LaCu4Al2 [Pnma] by ML-r2SCAN -> ε″ (interband, 3 eV) 12
Ga2 In1 Mg6 [P6̄2m] by ML-r2SCAN -> ε″ (interband, 3 eV) 10
Cu6 Ga1 Pd1 [P6̄m2] by ML-r2SCAN -> ε″ (interband, 3 eV) 8
Au3 Li3 Sn2 [P4̄m2] by ML-r2SCAN -> ε″ (interband, 3 eV) 9
Be1 In4 Pt5 [P4/mmm] by ML-r2SCAN -> ε″ (interband, 3 eV) 10
Co1 Ir2 N3 Sc12 Zn5 [R3̄m] by ML-r2SCAN -> ε″ (interband, 3 eV) 12
Pd1 Ti1 V1 [Imma] by ML-r2SCAN -> ε″ (interband, 3 eV) 17
B4 Ni5 V2 [C2] by ML-r2SCAN -> ε″ (interband, 3 eV) 14